Machine-learning estimates, not calculations

monoclinic Ga₂O₃, aluminum dopant on a gallium site adjacent to a chlorine interstitial (Al_Ga–Clᵢ) by surrogate HSE → pairing energy (positive = bound) for Fermi level in the middle of the gap 0.17 eV
monoclinic HfO₂ (P2₁/c), nitrogen dopant on an oxygen site adjacent to a tellurium dopant on an oxygen site (N_O–Te_O) by ML-estimated HSE → pairing energy (positive = bound) for (N_O-Te_O)³⁻ formed from N_O⁻ + Te_O²⁻ 0.03 eV
diamond cubic Si (Fd-3m), bromine on a lattice site adjacent to a fluorine interstitial (Br_Si–Fᵢ) by estimated HSE → pairing energy (positive = bound) for (Br_Si-Fᵢ)⁺ formed from Br_Si⁰ + Fᵢ⁺ 1.7 eV
4H-SiC (P63mc), Ga on Si's site next to I on Si's site by ML-predicted HSE → pairing energy (positive = bound) for (Ga_Si-I_Si)²⁻ formed from Ga_Si⁻ + I_Si⁻ -0.2 eV
alpha-Al₂O₃, iron dopant on an aluminum site adjacent to a nitrogen dopant on an oxygen site (Fe_Al–N_O) by ML-HSE (remark: shallow levels aren't counted) → (2+/3+) CTL below the CBM 7.19 eV
zincblende InP, boron dopant on an indium site adjacent to the indium vacancy (B_In–V_In) by ML-HSE → pairing energy (positive = bound) for (B_In-V_In)⁻ formed from B_In⁰ + V_In⁻ 0.2 eV
LaAlO₃ (R-3c), interstitial hafnium diffusion, rhombohedral, +2 charge state by ML-estimated HSE → migration barrier 1.77 eV
α-quartz GeO₂ (P3₁21), silver dopant on a germanium site adjacent to a carbon interstitial (Ag_Ge–Cᵢ) by estimated HSE (remark: shallow levels aren't counted) → (−/0) CTL below the CBM 2.02 eV
ordered Hf₀.₅Zr₀.₅O₂ (Pc), interstitial tantalum diffusion, ordered ferroelectric, +3 charge state by estimated HSE → migration barrier 2.25 eV
wurtzite GaN, aluminum dopant on a gallium site adjacent to a carbon interstitial (Al_Ga–Cᵢ) by estimated HSE (remark: shallow levels aren't counted) → (0/+) CTL above the VBM 1.84 eV
InGaZnO4 (P2/m), Ge on In's site next to Zr on Zn's site, an ordered alloy by ML-HSE → pairing energy (positive = bound) for (Ge_In-Zr_Zn)³⁺ formed from Ge_In⁺ + Zr_Zn²⁺ -0.42 eV
Y2O3 (Ia-3), Cl migration by the interstitial mechanism, bixbyite, charge +3 by ML-predicted HSE → migration barrier 2.1 eV
monoclinic ZrO₂, antimony dopant on a zirconium site adjacent to the zirconium vacancy (Sb_Zr–V_Zr) by surrogate HSE (remark: shallow levels aren't counted) → (3−/0) CTL above the VBM 1.81 eV
alpha-quartz SiO2 (P3221), P on Si's site next to S on O's site by estimated HSE → pairing energy (positive = bound) for Fermi level at the conduction band minimum 1.2 eV
h-BN (P6₃/mmc), carbon dopant on a boron site adjacent to a silicon dopant on a boron site (C_B–Si_B) by ML-estimated HSE → pairing energy (positive = bound) for (C_B-Si_B)⁻ formed from C_B⁰ + Si_B⁻ 0.36 eV
C (Fd-3m), interstitial chromium diffusion, diamond-cubic, +2 charge state by surrogate HSE → migration barrier 2.38 eV
wurtzite AlN (P6₃mc), arsenic dopant on a nitrogen site adjacent to a chlorine dopant on a nitrogen site (As_N–Cl_N) by surrogate HSE (remark: shallow levels aren't counted) → (2+/3+) CTL above the VBM 0.48 eV